P-6m2 WN(10-10) on Pbam Ca2SnO4(111) | ML-r²SCAN+rVV10 with HSE06 band edges (remark: this method failed a lab check) | electron barrier height 0.98 eV
CsYAl4Te6C [No. 9] | ML-r²SCAN+rVV10 | formation enthalpy -0.79 eV/atom
Ba12Sn3Te2S16 [No. 29] | ML-r²SCAN | optical dielectric constant calculated with r2SCAN 4.96
Sr2Ca6Sm3In3Pd3 [No. 189] | ML-r²SCAN | ω_p 1.93 eV
AcSc2VS [No. 89] | ML-r²SCAN+rVV10 | formation enthalpy -0.76 eV/atom
In0.125Ga0.875As0.25Sb0.75/InAs on In0.3125Ga0.6875As(110) | ML-HSE06+SOC (remark: this method failed a lab check) | band offset CBM(InAs) − CBM(In0.125Ga0.875As0.25Sb0.75) -0.57 eV
CaZn7O8 [No. 8] | ML-r²SCAN | α_V/3 at 300 K 4.2 ×10⁻⁶ K⁻¹
CsZnMnF6 [No. 2] | ML-r²SCAN+U | electron band mass 9.3 m₀
As2Sn5S8(0001) [No. 164] | ML-r²SCAN+rVV10 | surface energy γ 0.13 J/m^2
Zn2TiWN4 [I-4m2] | ML-r²SCAN | modulus of rigidity 101 GPa
Mg6AgSn [No. 187], neutral Ag vacancy defect (VAg), Ag-rich regime | ML-r²SCAN | defect formation energy 0.99 eV
indium (101) (I4/mmm) on an AlInN2 (010) (Pmc2_1) [wurtzite (10-10)] substrate | ML-r²SCAN+rVV10 (remark: this method failed a lab check) | separation work 1.72 J/m^2
NbFe11CoSiB2 [No. 160] | ML-r²SCAN (remark: without LO-TO splitting) | maximum zone-center phonon frequency (no LO-TO splitting) 581 1/cm
BaBiPuO6 [P-31c], neutral O vacancy, O-rich | ML-r²SCAN+U | defect formation energy 2.13 eV
MgTiAgZn [No. 216] | ML-r²SCAN | modulus of rigidity 41.6 GPa
AgSr2Si3O8(OH) [No. 2], (001)-oriented surface | ML-r²SCAN | VBM depth below vacuum 5.70 eV